Provenance: each value below was estimated by a machine-learned model emulating the named method, and none was calculated or measured. Some random noise has been added.

Checked the ML-HSE06 pair binding energy (energy of the isolated neutral defects minus that of the neutral pair) for Sn at a site normally held by Sr and an interstitial Pt atom on neighbouring sites in tetragonal SrTiO3 and got 1.1 eV.
If ML-HSE06 is used for Ag on the Ga sublattice with the W interstitial as its nearest neighbour in β-Ga2O3, the resulting pair binding strength (energy by which the neutral pair lies below its separate neutral constituents) is about 6.12 eV.
In the case of one Ge atom in place of a host Hf atom as a nearest neighbour of As on the O sublattice in Hf0.5Zr0.5O2 in hafnia's polar orthorhombic form, with Hf and Zr in alternate (001) planes, the neutral-pair binding energy (positive when the pair is more stable than its separate neutral parts) from ML-HSE06 is 0.87 eV.
What does ML-HSE06 give for the neutral complex binding energy of a complex of Br occupying one C site and an interstitial Cu atom at nearest-neighbour separation in 3C-SiC? about -0.02 eV.
The entry for substitutional Sr on the Al site directly beside Nb at a site normally held by Al in α-Al2O3 records the ML-HSE06 neutral complex binding energy as about 6.9 eV.
Here the binding energy (separated minus paired, all defects neutral) for the nearest-neighbour configuration of one Pt atom in an interstitial position and Se substituting for S in bulk 2H-MoS2 is given by ML-HSE06 as -0.11 eV.
[ML-HSE06] The pair binding strength (energy by which the neutral pair lies below its separate neutral constituents) for the Se_N substitutional defect immediately neighbouring a single Pt interstitial in cubic BN is about 1.1 eV.
Applied to the nearest-neighbour configuration of an interstitial vanadium atom and the Li_i defect in β-Ga2O3 (remark: all defects neutral), ML-HSE06 gives the binding energy as 0.13 eV.
We consider H substituting for O and the Pd_i defect side by side in β-Ga2O3 (remark: all defects neutral), for which the ML-HSE06 binding energy is about 3.4 eV.
ML-HSE06 | F substituting for S as a nearest neighbour of one W atom adsorbed on the sheet in monolayer MoS2 | pair stabilization energy (energy saved by combining two neutral defects into a neutral complex) | 2.26 eV
If you need the binding energy (neutral pair relative to its separate neutral parts, positive if bound) for a single Bi atom replacing S next to a single Au interstitial in bulk 2H-MoS2, ML-HSE06 gives 0.49 eV.
Next is a complex of a vacancy left by a missing Mo atom and the Be-on-Mo substitution at nearest-neighbour separation in monolayer MoS2, where ML-HSE06 puts the neutral binding energy (referenced to the two isolated neutral defects, positive if pairing is favoured) at 1.2 eV.
The value we adopt for the ML-HSE06 defect binding energy (pair and separate parts all uncharged, positive means bound) of the Sc_i defect adjacent to one Cu atom in an interstitial position in rock-salt MgO is 2.2 eV.
Checked the ML-HSE06 defect-pair binding energy (all species neutral, positive for attraction) for La substituting for Mo in the first coordination shell of a single N interstitial in MoS2 (P63/mmc) and got 2.12 eV.
The table lists the ML-HSE06 neutral complex binding energy for the Br_As substitutional defect directly beside a single Ag atom replacing In in InGaAs2 as 1.2 eV.
The binding energy that ML-HSE06 assigns to the first-neighbour pair formed by Mg on the Ge sublattice and an interstitial Ti atom in quartz-type GeO2 (remark: all defects neutral) is 7.45 eV.
The ML-HSE06 prediction for the binding energy (energy released when two neutral defects form a neutral pair) of diamond containing the Ni_i defect and an extra F atom between lattice sites as nearest neighbours is about 4.4 eV.
The value we adopt for the ML-HSE06 neutral binding energy (referenced to the two isolated neutral defects, positive if pairing is favoured) of a defect pair in InGaAs2 (P-4m2) with Cu substituting for In next to substitutional Hf on the Ga site is about 0.7 eV.
